The numbers that follow are not calculations or measurements: all are machine-learned estimates of what the specified method would give. Some random noise has been added.

For interstitial Zr at the boundary between SiGe(110) and a film of VIr₃ (relaxed from COD 1538096) (remark: an idealized interface), the energy of segregation (dopant at the optimal interface site minus dopant in the semiconductor) at the ML-estimated r²SCAN level of theory is about -1.9 eV.
Applied to the carbon–antimony complex (C_{i}–Sb_{Si}) in diamond cubic Si, ML-estimated HSE06 gives the complex binding energy for neutral defects (positive = bound) as 1.2 eV.
The ML-estimated HSE06 number for the pairing energy for neutral defects (isolated defects minus complex) of vanadium on Ge's site next to interstitial S in zinc-blende SiGe (F-43m, an ordered alloy) is 2.6 eV.
Evaluating the E_b (isolated defects minus complex) for neutral pair from neutral constituents for the nickel-copper pair (Niᵢ–Cuᵢ) in Ge with ML-estimated HSE06 gives about 0.7 eV.
